Machine-learning estimates, not calculations

- zinc-blende CdTe (F-43m), Sn on Cd's site next to W on Cd's site: estimated HSE pairing energy (neutral defects, > 0 is attractive) 0.25 eV